Rough figures, taken from calculations and perturbed at random

Formula, Symmetry, System, Method, Remark, Result
monoclinic HfO2, P21/c, S on O's site next to Sn on Hf's site, approximate HSE, a level of S_O–Sn_Hf may be missing, binding energy (positive if they attract) (S_O(+2) + Sn_Hf(0) → S_O–Sn_Hf(+2)) 0.46 eV
α-aluminum(III) oxide, "R-3c, #167", vacancy–Si defect pair (VAl–SiAl), approximate HSE, Si_Al–v_Al can rearrange into a lower defect; v_Al can rearrange into a lower defect, binding energy (positive if they attract) (Si_Al(+1) + v_Al(-1) → Si_Al–v_Al(0)) 0.72 eV